Rough figures, taken from calculations and perturbed at random.

The approximate HSE06 + spin-orbit coupling valence band lineup (Al₀.₉₃₇₅Ga₀.₀₆₂₅N measured from Al₀.₃₁₂₅Ga₀.₆₈₇₅N) for a Ga₀.₀₆₂₅Al₀.₉₃₇₅N/Ga₀.₆₈₇₅Al₀.₃₁₂₅N heterostructure, coherently strained to (0001)-oriented AlN (remark: this method failed a lab check: barrier for holes) is about -0.82 eV.
For O replacing As at the interface between AlAs and the GaAs(001) substrate (sheet concentration of 1.56×10¹⁴ atoms/cm²) (remark: a nearly equal site gives another shift), the segregation energy from bulk GaAs at the approximate HSE06 level of theory is about -1.03 eV.
Estimated conduction band lineup (MgAl₂Se₄ measured from GaAsO₄) for GaAsO₄(0001) covered by MgAl₂Se₄(0001) (approximate r2SCAN+rVV10 with HSE06 band edges): -0.2 eV.
Note that the approximate r2SCAN grain-boundary segregation free energy ΔG_seg for platinum containing dissolved zirconium at 850 kelvin is -0.1 eV.
Note on a WSi₂(101)/YCu₅(112̄1) stack: ideal work of separation with approximate r2SCAN+rVV10 is about 2.76 J m-2.
The approximate r2SCAN+rVV10 with HSE06 band edges functional places the valence band lineup (InGaP₂ measured from HfS₂) for HfS₂(0001) covered by InGaP₂(100) [zincblende (110)] at about 0.9 eV.
Next is migration of the S_O–Va_O pair in titanium dioxide (TiO₂) (No. 141, anatase, doubly positive), where approximate r2SCAN puts the migration barrier for 3D diffusion at about 1.92 eV.
Q: What is the approximate r2SCAN (VASP, relaxed, k points: 4, spin orbit: False) segregation energy relative to the bulk for a-Ti₀.₅₀Ge₀.₅₀/Ge (contact sample 1, dopant: Sb_Ge, plane 5, site 1, NN: 4 Ge)? A: -0.41 eV.
Turning to the gallium-yttrium pair (Ga_Al–Y_Al) in α-alumina (No. 167), the approximate HSE06 trap level E_t − E_v (2-/0) amounts to about 7.03 eV.
The approximate HSE06 + spin-orbit coupling number for the conduction band lineup (In₀.₄₃₇₅Al₀.₅₆₂₅Sb measured from Hg₀.₅Zn₀.₅Te) of Hg0.5Zn0.5Te/In0.4375Al0.5625Sb on Hg0.5Zn0.5Te(110) (remark: this method failed a lab check: barrier for electrons) is about 0.59 eV.
Entry for the silicon-tantalum pair (Si_Zr–Ta_Zr) in monoclinic zirconia: approximate PBE0 metastable trap level E_t − E_v (0/1+) = about 4.9 eV.
Question: For β-Ga2O3/β-Al0.5In0.25Ga1.25O3 on β-Al0.5In0.25Ga1.25O3(−201) (remark: this method failed a lab check: barrier for holes), what is the valence band lineup (β-Ga₂O₃ measured from β-Al₀.₅In₀.₂₅Ga₁.₂₅O₃) in approximate dielectric-dependent hybrid + spin-orbit coupling? Answer: about -0.16 eV.
What does approximate r2SCAN give for the upper bound on the 3D migration barrier of migration of the Cl_O–Va_O pair in alumina (Al₂O₃) (No. 167, corundum, singly positive) (remark: At the highest saddle the closed shell isn't the lowest electronic state)? 4.34 eV.
Result for the PdSe₂/TiNBr vdW heterojunction (remark: unreliable, as it has next to no gap; this method failed a lab check: barrier for holes), approximate r2SCAN+rVV10 with HSE06 band edges level, valence band lineup (TiNBr measured from PdSe₂): -1.02 eV.
